Machine-learning estimates, not calculations

| compound | functional | remark | work of separation [J/m2] |
|---|---|---|---|
| Zr5Si3(10-10)/Cu3NbSe4(110) | ML-estimated r2SCAN+rVV10 | this method failed a lab check: work of separation | 2.26 |
| Cs2ZrCl6(100)/Rb2PtCl6(100) | ML-estimated r2SCAN+rVV10 | - | 0.29 |
| Ru5Si3(010)/Mg(0001) | ML-estimated r2SCAN+rVV10 | - | 2.81 |
| monoclinic MoO2(010)/LaCuOS(001) | ML-estimated r2SCAN+rVV10 | this method failed a lab check: work of separation | 0.87 |